# Machine-learning estimates (not simulated directly)

formula	space group	method	v_t [km/s]
CaZrP2O8	C2/c, monoclinic	ML-r²SCAN	3.67
Zr4TeAg2	Cmcm, orthorhombic	ML-r²SCAN	2.07
In2Mg2CaLi3P13	C2/m, monoclinic	ML-r²SCAN+rVV10	3.58
PtCu5FeSr4	P4mm, tetragonal	ML-r²SCAN	1.93
B14Cl18O10S2	P-1, triclinic	ML-r²SCAN+rVV10	1.73
zinc(II) carbonate	R-3c, rhombohedral	ML-r²SCAN+U	3.60
La2Mg2Te5	P-3m1, trigonal	ML-r²SCAN+rVV10	1.73
Cs2Sn2Ge2O7	P-3m1	ML-r²SCAN	2.17
Zn2Au3Cd	P4/mmm, tetragonal	ML-r²SCAN	1.25
Sr4ZrZnGa2Si2Au14	Pmn2_1, orthorhombic	ML-r²SCAN	1.46
NiMnY2Ca2Ge2	P3m1, trigonal	ML-r²SCAN	2.65
Te6FeSb2	P-62m, hexagonal	ML-r²SCAN	1.37
Sc2InO	R-3m	ML-r²SCAN	3.24
Ta4Mg3CaB16	P6/mmm, hexagonal	ML-r²SCAN	4.98
InMg4Ca5	P4/mmm, tetragonal	ML-r²SCAN	2.72
GdRh3As2	P6/mmm	ML-r²SCAN	2.67